Properties predicted by machine learning for real and hypothetical materials (not first-principles results)

[ML-HSE] SrLa₂O₄ in No. 227, Cr_La center (remark: further charges may be stable): (+/0) thermodynamic transition level above the valence band edge = 1.95 eV
[ML-DD-RSH-CAM] ordered CdTe₀.₂₅Se₀.₇₅ in No. 215, N_Te center (remark: further charges may be stable): (+/0) thermodynamic transition level above the valence band edge = 0.03 eV
[ML-r²SCAN with HSE06 band edges] SiS₂ in No. 122, As_Si center (remark: further charges may be stable): (+/0) thermodynamic transition level above the valence band edge = 2.03 eV
[ML-HSE] ordered Ga₀.₅Al₀.₅N in No. 26, Cr_Ga center (remark: further charges may be stable): (+/0) thermodynamic transition level above the valence band edge = 2.36 eV
[ML-HSE] CaGa₂Se₄ in No. 70, substitutional vanadium impurity at the Ga site (remark: further charges may be stable): (+/0) thermodynamic transition level above the valence band edge = 0.42 eV
[ML-HSE] MgZn₂N₂ in No. 164, Mn_Mg center (remark: further charges may be stable): (+/0) thermodynamic transition level above the valence band edge = 0.61 eV
[ML-HSE] NbSeCl3 in P2/c, interstitial H (remark: further charges may be stable): (+/0) thermodynamic transition level above the valence band edge = 0.73 eV
[ML-DD-RSH-CAM] CsOH·3H₂O in No. 14, Liᵢ center (remark: further charges may be stable): (+/0) thermodynamic transition level above the valence band edge = 8.75 eV